Estimates for ideal, clean interfaces

* CuAu(001) [P4/mmm]/RbAlF₄(001) [P4/mbm]: ML-estimated r²SCAN+rVV10 (remark: this method failed a lab check: work of separation) work of separation 0.19 J/m2
* P4/mmm TiAlN2(110) [rock salt (100)] on Pnnm RuSb2(101): ML-estimated r²SCAN+rVV10 (remark: this method failed a lab check: work of separation) work of separation 1.5 J/m2